Surrogate-model predictions

estimated r2SCAN+rVV10 predicts that Sr (001) bonded to tungsten carbide-type MoC (101̄1) (remark: this method has passed no lab check, and failed one on pairs that react) has an ideal work of separation of 1.79 J/m².
estimated r2SCAN+rVV10 gives P213 PtAl(100) on P-3m1 HfTe2(0001) an ideal work of separation of 0.79 J/m².
estimated r2SCAN+rVV10 gives the HoTe (100)/LaOBr (001) interface (remark: this method failed a lab check: work of separation) an ideal work of separation of 0.54 J/m².
estimated r2SCAN+rVV10 gives the RbO (001)/CoO (100) interface an ideal work of separation of 0.31 J/m².